crystal; symmetry; theory; phonon zero-point energy EZP [meV atom⁻¹]
cubic Co2VSn; Fm-3m; ML-DFT-r2SCAN; 34
KLaO2; I41/amd; ML-DFT-r2SCAN; 40
rhombohedral SrLa2SnO6; R-3; ML-DFT-r2SCAN; 52
ScV5N5; C2/m; ML-DFT-r2SCAN; 72
orthorhombic SrLiScSeS2; Cmcm; ML-DFT-r2SCAN; 38
Pu2PbC6SeN6; P-1; ML-DFT-r2SCAN; 93
orthorhombic Mn2IrSe4; Pmc2_1; ML-DFT-r2SCAN; 29
In5Ga5As6S6; P222; ML-r²SCAN+rVV10; 34
stannite Cu2CdSnTe4; -; ML-r²SCAN+rVV10; 21
tetragonal LaGdAu6O12; P4; ML-DFT-r2SCAN; 61
FrGdGeS4; P21; ML-r²SCAN+rVV10; 34
hexagonal CuGaRhS4; P6/mmm; ML-DFT-r2SCAN; 42